Predictions of a model fitted to DFT for possibly hypothetical materials (not simulated directly).

Calculations on the ZrSiS–1L-MoSe2 interface with ML-r2SCAN+rVV10 with HSE06 band edges (remark: this method failed a lab check) yield an electron barrier height of 1.06 eV.
Calculations on the Tc impurity in Ru at T = 800 K with ML-DFT (r2SCAN) yield a Gibbs energy of GB segregation of -0.10 eV.
With ML-DFT (r2SCAN), we obtain for ZrOS (No. 62) a static εr of 18.3.
With ML-r2SCAN+rVV10, we obtain for Ge2SbSe3 (P21/m) (remark: without LO-TO splitting) an ω_max(Γ) of 256 cm^-1.
With ML-r2SCAN with HSE06 band edges, we obtain for the point defect Zr_Sc in Sc4C3 (No. 220) (remark: further charges may be stable) a (0/+1) CTL above the VBM of 0.99 eV.
With ML-r2SCAN+rVV10 on a learned potential's paths, we obtain for diffusion of interstitial thallium in Tl3TaSe4 (No. 217) (ion charge: 1, path: the easiest) a migration barrier of 0.05 eV.
With ML-hybrid DFT (HSE06), we obtain for Si20BP18N (No. 25) a predicted bandgap energy of 1.05 eV.
With ML-r2SCAN+rVV10, we obtain for I4/mcm Ir3Si(110) on P4mm BaTiO3(100) (remark: this method failed a lab check) a W_sep of 2.28 J m⁻².
With ML-DFT (r2SCAN), we obtain for Nb and Pd on each other's sites in NbPdAs (Pnma) (charge: 0) a formation energy of a close antisite pair of 1.84 eV.
Calculations on the point defect V_Mo^0 in Cu3MoO3 (No. 12) (in the molybdenum-rich limit) with ML-DFT (r2SCAN) yield an energy of formation of 1.90 eV.
Calculations on Al as a dilute alloying solute in omega-Hf with ML-DFT (r2SCAN) yield an enthalpy of solution from the pure element of -0.53 eV.
With ML-r2SCAN and r2SCAN+rVV10, we obtain for CuGe2TeAsSe3 (No. 150) a static εr of 17.5.